These calculated values have been blurred a little, so none is exact.

Note on Zn on Ga's site next to a vacancy of Sb in zinc-blende GaSb (F-43m) (remark: the host may rearrange around Zn_Ga–v_Sb(-2)): metastable E_CBM - E(1−/2−) with approximate HSE06 hybrid DFT is 0.68 eV.
For a silicon dopant on a hafnium site complexed with a silicon dopant on a hafnium site (SiHf–SiHf) in monoclinic HfO2 (P21/c) (remark: some electrons of Si_Hf–Si_Hf(-4) may be the host's own; Si_Hf–Si_Hf(-4) may not be converged), approximate HSE06 hybrid DFT gives the E(2−/4−) - E_VBM as about 5.3 eV.
Evaluating the E(2−/4−) - E_VBM for a fluorine dopant on an oxygen site complexed with a phosphorus dopant on a silicon site (FO–PSi) in sinoite (Si2N2O) (remark: some electrons of F_O–P_Si(-4) may be the host's own; F_O–P_Si(-4) may not be converged) with approximate r2SCAN meta-GGA gives 5.45 eV.
Within approximate r2SCAN+rVV10 with HSE06 band edges, the VBO (bottom layer relative to the top layer) for a WSeS/WS2 heterobilayer (remark: this method failed a lab check: barrier for holes) comes to about -0.1 eV.
As for the AlN/GaN(0001) heterostructure with an interfacial N atom replaced by C (2.85 x 10^14 cm^-2), the relative energy (N site in bulk-like AlN vs. main interface site) with approximate HSE06 hybrid DFT comes out at 0.9 eV.
